Machine-learning estimates, not calculations

crystal; symmetry; case; method; remark; result
HfO2; Pca21; Ru migration by the interstitial mechanism, polar orthorhombic, charge +2; estimated r2SCAN; -; diffusion barrier 3.2 eV
SiC; -; vacancy-assisted La on Si sites (with V_Si) [-1], 3C; surrogate r2SCAN; -; kinetic barrier to long-range diffusion 4.81 eV
alpha-quartz SiO2; -; Li occupying one Si site in the first coordination shell of interstitial Cu; ML-estimated HSE06; shallow levels aren't counted; (+1/0) level measured from the valence band maximum 2.06 eV
Ga2O3; -; Te on the O site paired with a O vacancy carrying total charge +2, β-phase; ML-r2SCAN; -; migration energy 2.77 eV
m-ZrO2; -; H atom at an interstitial site beside substitutional S on the O sublattice; ML-predicted HSE06; shallow levels aren't counted; position of the +1/-1 level above the VBM 4.01 eV
alpha-Al2O3; -; substitutional Cl on the O site paired with a single O interstitial at nearest-neighbour distance; surrogate HSE06; -; binding energy (positive if they attract) (between neutral defects) 4.41 eV
cubic In2O3; -; complex of magnesium in place of one indium atom and a chlorine atom at an interstitial site; estimated HSE06; shallow levels aren't counted; ε(+1/0) referenced to the valence band edge 0.45 eV
wurtzite GaN; -; interstitial Ru, q = +4; ML-predicted HSE06; -; migration barrier 2.28 eV